Rough figures, taken from calculations and perturbed at random.

Entry for the InₓAl₁₋ₓP (x = 0.9375)–InAs₁₋ₓPₓ (x = 0.6875) heterointerface on InP(001): approximate HSE06 + spin-orbit coupling valence band discontinuity ΔEv (positive if higher in the first layer) = about -0.4 eV.
Our approximate HSE06 hybrid DFT estimate of the migration energy (Em) parallel to [0 0 1] for migration of the iron interstitial in zircon-type ZrSiO₄ (+3 charge state, unpaired electrons: 5) is 0.57 eV.
The approximate r2SCAN meta-GGA result for the highest solute-jump saddle-point energy Esp of diffusion of the In_Ga-Va_Ga complex in zinc-blende GaP (-3 charge state) (remark: The r2SCAN search in 216 sites also met a path whose top is at only about 2.1 eV) is about 2.1 eV.
In the case of Cu (001) in contact with TaSi₂ (0001) (C40 type), the work of separation W_sep from approximate r²SCAN+rVV10 is 3.33 J m⁻².
Note on migration of the gallium interstitial in β-Si₃N₄ (+1 charge state): migration energy (Em) parallel to [0 0 1] with approximate HSE06 hybrid DFT is about 0.2 eV.
Here the E_seg at the most stable site for thallium in hexagonal close-packed cobalt at 400 K is given by approximate r2SCAN meta-GGA as -0.44 eV.
For a vacant nitrogen site neighboring a scandium-for-aluminum substitution in 2H-AlN, the charge-state transition level (0/+1) under the CBM at the approximate HSE06 hybrid DFT level of theory is 1.7 eV.
The approximate HSE06 hybrid DFT data give the barrier to long-range migration in three dimensions for migration of the potassium interstitial in bixbyite Y₂O₃ (+1 charge state) as 1.7 eV.
When the Σ3(111) Cu grain boundary with two vacancies (large-volume site and compressed site, 3-fold supercell) is treated with approximate r²SCAN (Ansatz, relaxing), the per-defect segregation energy is about -0.20 eV.
Checked the approximate dielectric-dependent hybrid + spin-orbit coupling conduction band discontinuity ΔEc (positive if higher in the second layer) for the NaₓAg₁₋ₓSbO₃ (x = 0.5)–SrTiO₃ heterointerface on SrTiO₃(001) (remark: this method failed a lab check: barrier for electrons) and got about 1.4 eV.
Using approximate r²SCAN+rVV10, we find that the work of separation W_sep for Ag₂BaSnS₄ (001)/La₂SiO₅ (100) is about 0.40 J m⁻².
The short answer is that the approximate HSE06 hybrid DFT interface segregation energy E_seg with respect to bulk Si for Ge on (110) Si with Tl substitution for either Ge or Si at the interface (1.59×10¹⁴ atoms/cm²) is about -0.30 eV.
